## In(101) on BeAl2O4(100) (olivine structure)
ML-r2SCAN+rVV10 with HSE06 band edges results
φ$_{Bn}$: 4.5 eV

## MgTiO$_{3}$(10$\bar{1}$4)/Re(0001) interface
ML-r2SCAN+rVV10 with HSE06 band edges results
φ$_{Bn}$: 1.1 eV